Estimates for ideal, clean interfaces

estimated r2SCAN+rVV10 gives a LaNi2 (100)/LiPb (10-11) junction a work of separation of 1.88 J/m².
estimated r2SCAN+rVV10 predicts that a Rh (100)/hexagonal NbN (10-10) junction has a work of separation of 3.23 J/m².
estimated r2SCAN+rVV10 gives a Mg (10-10)/ScTaO4 (110) junction (remark: this method failed a lab check: work of separation) a work of separation of 1.05 J/m².
estimated r2SCAN+rVV10 gives a Ti3AlN (110)/NbGe2 (10-10) junction a work of separation of 4.79 J/m².
estimated r2SCAN+rVV10 predicts that a Hf3AlN (001)/cubic TaN (100) junction has a work of separation of 3.01 J/m².
estimated r2SCAN+rVV10 predicts that Fm-3m Li2S(110) on Fd-3m ZnAl2S4(110) has a work of separation of 0.59 J/m².
estimated r2SCAN+rVV10 predicts that a Ta4AlC3 (0001)/hexagonal La (0001) junction has a work of separation of 3.01 J/m².
estimated r2SCAN+rVV10 gives a Sn (101)/ScGe2 (010) junction a work of separation of 1.61 J/m².
estimated r2SCAN+rVV10 predicts that a MoP (0001)/Pd3S (001) junction has a work of separation of 3.71 J/m².
estimated r2SCAN+rVV10 predicts that a TiAl3 (001)/V (111) junction has a work of separation of 3.95 J/m².
estimated r2SCAN+rVV10 predicts that a tetragonal MoO2 (100)/K2O (110) junction (remark: this method failed a lab check: work of separation) has a work of separation of 1.13 J/m².
estimated r2SCAN+rVV10 gives a SrRuO3 (100)/KMgH3 (110) junction (remark: this method failed a lab check: work of separation) a work of separation of 2.9 J/m².
estimated r2SCAN+rVV10 predicts that a ScVO4 (100)/trigonal Pr2O3 (01-11) junction has a work of separation of 1.34 J/m².
estimated r2SCAN+rVV10 gives a HfIr3 (100)/Pt (111) junction a work of separation of 5.59 J/m².
estimated r2SCAN+rVV10 gives Cmcm Nb2B3(010) on F-43m BeS(110) (remark: this method failed a lab check: work of separation) a work of separation of 1.82 J/m².
estimated r2SCAN+rVV10 gives I41/amd TiO2(112) on Fm-3m NiO(100) a work of separation of 0.88 J/m².
estimated r2SCAN+rVV10 gives an AgScO2 (01-12)/BaTiF6 (10-10) junction a work of separation of 0.67 J/m².
estimated r2SCAN+rVV10 predicts that a Nb3Sn (100)/CuAl2 (211) junction has a work of separation of 3.49 J/m².
estimated r2SCAN+rVV10 predicts that a CuSe2 (101)/ScN (100) junction (remark: this method failed a lab check: work of separation) has a work of separation of 0.81 J/m².
estimated r2SCAN+rVV10 predicts that a ZrRu (110)/CuCrO2 (1-102) junction (remark: this method failed a lab check: work of separation) has a work of separation of 2.4 J/m².
estimated r2SCAN+rVV10 gives a Zr5Si3 (10-11)/SrF2 (110) junction (remark: this method failed a lab check: work of separation) a work of separation of 0.92 J/m².
estimated r2SCAN+rVV10 predicts that a V5Si3 (100)/BaZrN2 (001) junction (remark: this method failed a lab check: work of separation) has a work of separation of 1.82 J/m².
estimated r2SCAN+rVV10 gives a K (100)/LaS (100) junction a work of separation of 0.27 J/m².
estimated r2SCAN+rVV10 predicts that a MgPSe3 (0001)/rhombohedral MoS2 (0001) junction has a work of separation of 0.27 J/m².